Every entry in this file is a machine-learned estimate of what the listed functional would return, not a calculated or measured result. Some random noise has been added.

Property: binding energy (positive if they attract) (between neutral defects); system: a Pt interstitial complexed with a Ru-on-Ge substitution (Pt(i)–Ru(Ge)) in zinc blende SiGe (ordered alloy); ML-predicted HSE06 value: 1.2 eV.
In ML-predicted r²SCAN, the bulk-to-interface transfer energy (dopant energy at the best interface site minus that in the semiconductor) associated with one tungsten atom in an interstitial position sitting between the Sb (arsenic type) film and the Si (111) surface (remark: an idealized interface) is -1.0 eV.
What does ML-predicted HSE06 give for the binding energy (positive = bound) for neutral pair from neutral constituents of B on Si's site next to interstitial H in zinc-blende SiGe (F-43m, an ordered alloy)? about 2.0 eV.
Result for one titanium atom in an interstitial position bound to the vacancy-dopant cluster SbV in diamond-cubic Ge, ML-predicted HSE06 level, sequential binding energy (energy with which the preformed neutral cluster holds one further neutral interstitial): 3.08 eV.
Using ML-predicted HSE06, we find that the binding energy (positive if they attract) (between neutral defects) for the (Cr_Al + Ga_La) complex in rhombohedral LaAlO3 is 0.4 eV.
What does ML-predicted r2SCAN+rVV10 give for the relaxed separation energy per unit area of Ni (001) deposited over 5.4e14 chlorine atoms per square centimetre on RuO₂ (100) (rutile type) (remark: this method has passed no lab check, and failed one on pairs that react)? 0.96 J/m².
In the ML-predicted r2SCAN+rVV10 description of Au (111) on BaWO₄ (001) (scheelite type) with 2/3 ML of sulfur trapped beneath the film (remark: this method failed a lab check: a work of adhesion's change between two substrates), the work of separation (relaxed separated slabs minus the joined interface, per unit area, with the impurity on its preferred side) is 0.4 J/m².
In this work, the binding energy (positive if they attract) (between neutral defects) for In on Ga's site next to interstitial Nb in zinc-blende GaSb (F-43m) at the ML-predicted HSE06 level is 0.7 eV.
For reference, the ML-predicted r²SCAN segregation energy (negative when the best interface site is more stable than a site inside the semiconductor) for tin on a host lattice site at the junction of RhSn (relaxed from COD 1538742) and Si (111) (remark: an idealized interface) is about -0.70 eV.
